formula, symmetry, case, theory, remark, IP [eV]
Rb2Te2, Pbam, "(110) surface, from the bulk band edges", ML-HSE, -, 3.09
monoclinic BaPd2Se4, No. 11, "(1 0 0) surface plane, from the bulk band edges", ML-HSE, -, 5.54
triclinic BaDySc2Co2O7, No. 1, "(0 0 1) surface plane, from the bulk band edges", ML-HSE, 4f levels left out, 3.15
orthorhombic AlS, No. 62, "(0 1 7) surface plane, from the bulk band edges", ML-r²SCAN, -, 5.94